Estimates for ideal, clean interfaces

[ML-r2SCAN+rVV10] I4/mmm Pt2Si(101) on Pm-3m KZnF3(110) (remark: this method failed a lab check: work of separation): work of separation = 0.52 J/m²
[ML-r2SCAN+rVV10] fcc Au (100)/rhombohedral RbHoS₂ (0001) interface (remark: this method failed a lab check: work of separation): work of separation = 0.35 J/m²
[ML-r2SCAN+rVV10] TiSi₂ (021) [Cmcm]/orthorhombic Pd₂B (110) interface: work of separation = 2.53 J/m²
[ML-r2SCAN+rVV10] Fm-3m K2PdCl6(111) on P63mc CdBr2(0001): work of separation = 0.2 J/m²
[ML-r2SCAN+rVV10] rhombohedral LiPb (10-11)/marcasite-type CuSe₂ (101) interface: work of separation = 1.5 J/m²
[ML-r2SCAN+rVV10] monoclinic Ni₃Sn₄ (001)/orthorhombic PtGeSe (010) interface (remark: this method failed a lab check: work of separation): work of separation = 1.35 J/m²
[ML-r2SCAN+rVV10] P21/m Ta2Se3(10-1) on Pm-3m CsCl(110) (remark: this method failed a lab check: work of separation): work of separation = 0.39 J/m²
[ML-r2SCAN+rVV10] tetragonal Nb₄N₅ (001)/bcc Nb (100) interface: work of separation = 3.97 J/m²
[ML-r2SCAN+rVV10] C2/m CuAl(11-2) on P6/mmm YCu5(11-21): work of separation = 2.96 J/m²
[ML-r2SCAN+rVV10] rock-salt KF (100)/cubic Li₃Sb (100) interface: work of separation = 0.59 J/m²
[ML-r2SCAN+rVV10] cubic ThN (100)/trigonal MgI₂ (01-11) interface (remark: this method failed a lab check: work of separation): work of separation = 0.68 J/m²
[ML-r2SCAN+rVV10] CuPd (110) coating on rutile-structured SiO₂ (110) (remark: this method failed a lab check: a work of adhesion's change between two substrates): work of separation = 0.81 J/m²
[ML-r2SCAN+rVV10] cubic KHgF₃ (100)/cubic BaSnO₃ (100) interface: work of separation = 1.78 J/m²
[ML-r2SCAN+rVV10] Pm-3m CoAl(110) on I222 Ag2BaSnS4(001) (remark: this method failed a lab check: work of separation): work of separation = 1.51 J/m²
[ML-r2SCAN+rVV10] R-3m Sr2NI(10-14) on P-31m BaSb2O6(11-20): work of separation = 0.77 J/m²
[ML-r2SCAN+rVV10] AlB2-type YbSi₂ (11-21)/bcc Nb (110) interface: work of separation = 3.44 J/m²